rhenium iron phosphide (ReFe15P64) (No. 5) by ML-r2SCAN+rVV10 → incompressibility 153 GPa
barium bismuth copper oxide (BaBi4Cu5O12) (No. 83) by ML-r²SCAN → incompressibility 82 GPa
C6H6MnN4S2 (No. 14) by ML-r2SCAN+rVV10 → incompressibility 15 GPa
Pa-In compound Pa2In (No. 140) by ML-r²SCAN → incompressibility 90 GPa
YIn3S6 (P3m1) by ML-r2SCAN+rVV10 → incompressibility 45 GPa
zinc tungsten oxide (Zn3WO6) (No. 113) by ML-r2SCAN+rVV10 → incompressibility 161 GPa
NiYS2 (P4/mmm) by ML-r²SCAN → incompressibility 98 GPa
Ir-Zn-Rh compound Ir3Zn2Rh (No. 1) by ML-r²SCAN → incompressibility 260 GPa
Mg-Ga compound MgGa5 (No. 191) by ML-r2SCAN+rVV10 → incompressibility 58 GPa
GeSiON2 (No. 4) by ML-r²SCAN → incompressibility 111 GPa
Y3Ga3Ge (Imm2) by ML-r²SCAN → incompressibility 79 GPa
strontium ruthenium copper nitride (Sr2RuCuN) (No. 123) by ML-PBEsol → incompressibility 75 GPa